Crystal & Functional & Remark & Result \\
\hline
amorphous As28Ge7Cd9S43Se13 & ML-r2SCAN+D3 & a learned potential made the glass & estimated gap without tail states 1.95 eV \\
amorphous Al₂O₃-SiO₂-MgO-ZrO₂ (molar ratio 33.3:36:20:10.7) & ML-r2SCAN meta-GGA & a learned potential made the glass & estimated gap with tail states 4.19 eV \\
amorphous Se₅₄Ge₃₄Si₁₂ & ML-HSE06 hybrid DFT & a learned potential made the glass & estimated gap without tail states 2.09 eV \\
amorphous Sb86La14 oxynitride with 29% N & ML-r2SCAN meta-GGA & a learned potential made the glass & estimated gap with tail states 2.11 eV \\